Estimates from a network trained on simulations (not calculations).

## Ge1 Li3 S6 Sb2 (#12)
ML-r²SCAN results
E_form: -0.73 eV atom⁻¹

## amorphous Si73Al23Mg4 oxide
ML-r2SCAN+rVV10 results
remark: a learned potential made the glass
mass density: 2.36 g cm⁻³